Machine-learning estimates, not calculations

α-Al2O3, Fe_Al-Y_Al pair; estimated HSE06 (remark: shallow levels aren't counted); (+2/+1) level measured from the valence band maximum: 0.51 eV
HfO2 [Pca21], nearest-neighbour pair of As at a site normally held by Hf and a single In atom replacing Hf; ML-predicted HSE06 (remark: shallow levels aren't counted); ε(+2/+1) above the valence band maximum: 0.41 eV
monoclinic Ga2O3, Ga_i interstitial next to an extra, interstitial Ga atom; ML-HSE06 (remark: shallow levels aren't counted); transition level above valence band (+2/0): 4.02 eV
wurtzite GaN, Fe_Ga-Co_i complex; surrogate HSE06 (remark: shallow levels aren't counted); transition level above valence band (+1/0): 2.16 eV